Machine-learning estimates, not calculations

[ML-estimated HSE06] rutile titanium dioxide in P42/mnm, No. 136, Si–Zr defect pair (Si_Ti–Zr_Ti): binding energy (positive if they attract) (between neutral defects) = -0.03 eV
[estimated HSE06] diamond cubic silicon in Fd-3m, No. 227, Mn–Si defect pair (Mn_i–Si_i): binding energy (positive if they attract) (Fermi level at mid-gap) = 2.13 eV
[ML-HSE06] monoclinic hafnium oxide in P21/c, No. 14, N–Sc defect pair (N_O–Sc_Hf): binding energy (positive if they attract) (N_O(+3) + Sc_Hf(-1) → N_O–Sc_Hf(+2)) = 1.29 eV
[ML-predicted HSE06] antiferrodistortive strontium titanate, W–Co defect pair (W_Ti–Co_i): binding energy (positive if they attract) (between neutral defects) = 0.19 eV
[ML-predicted HSE06] CuAu-type In0.5Ga0.5As, Fe–H defect pair (Fe_In–H_i), ordered mixed crystal: binding energy (positive if they attract) (between neutral defects) = 1.06 eV
[ML-estimated HSE06] HfZrO4 in Pc, C on Hf's site next to S on O's site, an ordered alloy: binding energy (positive if they attract) (C_Hf(-2) + S_O(0) → C_Hf–S_O(-2)) = 2.06 eV
[estimated HSE06] 2H-aluminum nitride, Ca–Be defect pair (Ca_Al–Be_i): binding energy (positive if they attract) (Ca_Al(0) + Be_i(+2) → Ca_Al–Be_i(+2)) = 0.96 eV
[estimated HSE06] cubic yttrium oxide in Ia-3, No. 206, Zr–Cu defect pair (Zr_Y–Cu_i): binding energy (positive if they attract) (Zr_Y(0) + Cu_i(-1) → Zr_Y–Cu_i(-1)) = 0.52 eV
[ML-predicted HSE06] A-type lanthanum oxide, Ag–Si defect pair (Ag_La–Si_La): binding energy (positive if they attract) (Ag_La(0) + Si_La(+1) → Ag_La–Si_La(+1)) = 0.57 eV
[surrogate HSE06] wurtzite gallium nitride, Cd–Zn defect pair (Cd_Ga–Zn_Ga): binding energy (positive if they attract) (between neutral defects) = 0.36 eV
[ML-predicted HSE06] monoclinic zirconia in P21/c, No. 14, Mo–Zn defect pair (Mo_Zr–Zn_Zr): binding energy (positive if they attract) (between neutral defects) = 4.72 eV
[ML-HSE06] tetragonal zirconium silicate in I41/amd, No. 141, H–Na defect pair (H_i–Na_i): binding energy (positive if they attract) (H_i(+1) + Na_i(+1) → H_i–Na_i(+2)) = -0.2 eV
[surrogate HSE06] rhombohedral lanthanum aluminate, Ga–N defect pair (Ga_Al–N_O): binding energy (positive if they attract) (Ga_Al(0) + N_O(+4) → Ga_Al–N_O(+4)) = 0.17 eV
[ML-estimated HSE06] 2H-tungsten diselenide, Si–Ti defect pair (Si_W–Ti_W): binding energy (positive if they attract) (Si_W(-1) + Ti_W(-2) → Si_W–Ti_W(-3)) = -0.71 eV
[estimated HSE06] 4H-silicon carbide, Ga-on-Si substitution complexed with a vanadium-on-Si substitution: binding energy (positive if they attract) (between neutral defects) = 1.47 eV
[surrogate HSE06] sapphire (alumina), Sb–O defect pair (Sb_Al–O_i): binding energy (positive if they attract) (Sb_Al(0) + O_i(-2) → Sb_Al–O_i(-2)) = 0.91 eV
[estimated HSE06] 2H-molybdenum disulfide, In–K defect pair (In_Mo–K_i): binding energy (positive if they attract) (between neutral defects) = 1.95 eV
[ML-estimated HSE06] ZB gallium arsenide, Sc–vacancy defect pair (Sc_Ga–Va_As): binding energy (positive if they attract) (between neutral defects) = 0.71 eV
[surrogate HSE06] B1 magnesium oxide, Mn–vacancy defect pair (Mn_Mg–Va_Mg): binding energy (positive if they attract) (Mn_Mg(+2) + v_Mg(-2) → Mn_Mg–v_Mg(0)) = 2.07 eV
[ML-predicted HSE06] beta-silicon nitride, Te-on-N substitution complexed with a vanadium interstitial defect: binding energy (positive if they attract) (Te_N(+1) + vanadium_i(+1) → Te_N–vanadium_i(+2)) = -0.2 eV
[estimated HSE06] rutile tin dioxide in P42/mnm, No. 136, Ca–Ge defect pair (Ca_Sn–Ge_Sn): binding energy (positive if they attract) (Ca_Sn(-2) + Ge_Sn(0) → Ca_Sn–Ge_Sn(-2)) = 0.18 eV
[ML-estimated HSE06] bixbyite indium oxide in Ia-3, No. 206, Re–H defect pair (Re_In–H_i): binding energy (positive if they attract) (Fermi level at the host's own trapped hole's level) = -1.16 eV
[surrogate HSE06] diamond-cubic Ge in Fd-3m, Ga on Ge's site next to Zn on Ge's site: binding energy (positive if they attract) (Ga_Ge(-1) + Zn_Ge(-2) + h⁺ → Ga_Ge–Zn_Ge(-2)) = -0.38 eV
[ML-estimated HSE06] monoclinic IGZO in P2/m, No. 10, Ag–Be defect pair (Ag_Zn–Be_Ga), ordered mixed crystal: binding energy (positive if they attract) (Fermi level at mid-gap) = -0.18 eV